Estimated by a model fitted to DFT

diamond, Be on C's site next to Cd on C's site by estimated HSE06 => binding energy when E_F lies at the conduction band's bottom -2 eV
zinc-blende AlAs, C atom occupying an As site paired with Na on the Al site by ML-predicted HSE06 => association energy for C_As(-1) + Na_Al(0) + h⁺ → C_As–Na_Al(0) 0.5 eV
α-quartz SiO2, sulfur on the oxygen site beside an I_O substitution by ML-HSE06 (remark: shallow levels aren't counted) => transition level above valence band (0/-1) 7.6 eV
rhombohedral LaAlO3 (R-3c), K substituting for Al beside Ag substituting for La by ML-estimated HSE06 => binding energy (positive if they attract) (between neutral defects) 1.75 eV
β-Ga2O3 (C2/m), nearest-neighbour configuration of the Al_Ga substitutional defect and the La_Ga substitutional defect by ML-predicted HSE06 => energy released by the reaction Al_Ga(0) + La_Ga(0) → Al_Ga–La_Ga(0) 0.06 eV
4H-SiC, Cl at a C site next to Sn at a C site by ML-predicted HSE06 => energy released by the reaction Cl_C(+2) + Sn_C(0) → Cl_C–Sn_C(+2) 0.14 eV
SnO2 (P42/mnm), migration of interstitial bromine, rutile, charge +3 by surrogate r2SCAN => migration enthalpy 1.18 eV
MgO (Fm-3m), vacancy on the Mg sublattice immediately neighbouring a single Mg vacancy by estimated HSE06 => stabilization energy of the pair in v_Mg(-2) + v_Mg(-2) → v_Mg–v_Mg(-4) -1.57 eV
fluorite CaF2, mobile interstitial Pd with charge +1 by ML-predicted r2SCAN => diffusion barrier 1.5 eV
wurtzite ZnO (P63mc), Re_Zn-Co_i complex by ML-predicted HSE06 (remark: shallow levels aren't counted) => position of the +3/+2 level above the VBM 1.36 eV
monoclinic ZrO2, Ge on Zr's site next to Sn on Zr's site by estimated HSE06 => binding energy (positive if they attract) (Ge_Zr(-2) + Sn_Zr(-2) → Ge_Zr–Sn_Zr(-4)) -0.37 eV
cubic GaSb, vacancy of Ga next to interstitial Cl by ML-HSE06 => binding energy associated with v_Ga(-2) + Cl_i(+1) → v_Ga–Cl_i(-1) 1.18 eV
hexagonal La2O3 (P-3m1), Mg on La's site next to interstitial H by ML-estimated HSE06 => binding energy (positive if they attract) (Mg_La(-1) + H_i(+1) → Mg_La–H_i(0)) 0.65 eV
alpha-SnO (P4/nmm), complex of the Cl interstitial and interstitial F at nearest-neighbour separation by ML-estimated HSE06 => binding energy (positive if they attract) (Fermi level at the conduction band's bottom) 0.34 eV
α-Al2O3 (R-3c), Li on Al's site next to Zn on Al's site by ML-estimated HSE06 => binding energy for all-neutral constituents 0.54 eV
diamond-cubic Ge (Fd-3m), complex of S at a Ge site and a K atom at an interstitial site by ML-predicted HSE06 => stabilization energy of the pair in S_Ge(0) + K_i(+1) → S_Ge–K_i(+1) 0.69 eV
wurtzite GaN (P63mc), Li_Ga substitution next to a Co atom at an interstitial site by ML-estimated HSE06 => binding energy (positive if they attract) (Li_Ga(-1) + Co_i(+2) → Li_Ga–Co_i(+1)) 3.21 eV
tetragonal SrTiO3 (I4/mcm), B_Ti-Fe_i complex by ML-predicted HSE06 => binding energy (positive if they attract) (B_Ti(-1) + Fe_i(+1) → B_Ti–Fe_i(0)) 0.71 eV
2H-WS2 (P63/mmc), complex of Se at a S site and interstitial Fe by surrogate HSE06 (remark: shallow levels aren't counted) => +2/+1 level relative to the VBM 0.3 eV
ZnTe (F-43m), K_i defect directly beside substitutional Y on the Zn site by ML-HSE06 => binding energy (positive if they attract) (Y_Zn(-1) + K_i(+1) → Y_Zn–K_i(0)) 0.56 eV
2H-AlN, 1NN complex of substitutional Si on the Al site with an extra Cl atom between lattice sites by estimated HSE06 (remark: shallow levels aren't counted) => thermodynamic charge transition level (0/-2) from the valence band 5.53 eV
c-In2O3, Y in place of one In atom beside an As atom occupying an O site by ML-estimated HSE06 (remark: shallow levels aren't counted) => transition level above valence band (+5/+3) 1.17 eV
In0.5Ga0.5As, with In and Ga in alternate (001) planes (the real alloy is mostly random), nearest-neighbor pair of Y substituting for Ga and substitutional Te on the As sublattice by estimated HSE06 => binding energy associated with Te_As(+1) + Y_Ga(0) → Te_As–Y_Ga(+1) 0.03 eV
cubic BN, C on N's site next to interstitial Cl by estimated HSE06 (remark: shallow levels aren't counted) => +1/0 level relative to the VBM 0.47 eV